Predictions of a model fitted to DFT for known or invented materials (not calculations):

Formula, Method, Remark, Work of separation [J/m²]
double-layer NbPtTe5, ML-r²SCAN+rVV10, this method failed a lab check, 0.350